Surrogate-model predictions

ML-predicted r2SCAN+rVV10 run on Fm-3m ZrC(100) on a Pm-3m BaNbO3(100) substrate finished: interfacial work of separation = 1.75 J m⁻²
ML-predicted r2SCAN+rVV10 run on Fm-3m Co2FeAl(110) on a Pm-3m Ba3SnO(110) substrate finished: interfacial work of separation = 1.16 J m⁻²